{"compound": "monoclinic Sr₇MnSiGe₇W₇N₃₀", "space_group": "No. 8", "method": "ML-DD-r2SCANH with spin-orbit coupling", "lowest direct band-to-band transition energy minus band gap in DD-r2SCANH [eV]": 0.084}
{"compound": "K(110) [Im3̄m]/Sr₃P₂O₈(0001) [R3̄m] interface", "method": "ML-r2SCAN+rVV10 with HSE06 band edges", "remark": "this method failed a lab check", "Φ_Bp [eV]": 4.92}
{"compound": "Ta2Au3", "space_group": "P4/nmm", "method": "ML-DFT (r2SCAN)", "net spin moment [μB per atom]": 0.000}
{"compound": "As3Mg3Pt2Co", "space_group": "P-62m", "method": "ML-DFT (r2SCAN)", "VLT (10 nm film) [%]": 32.0}